Properties predicted by machine learning for possibly hypothetical materials (not first-principles results):

When ordered SrZn2In1.5Al0.5 (space group P-4m2) is calculated with ML-r2SCAN, the bulk modulus is 52 GPa.
We ran ML-r2SCAN on Ge2YZr (space group P21/m) and found that its bulk modulus is 106 GPa.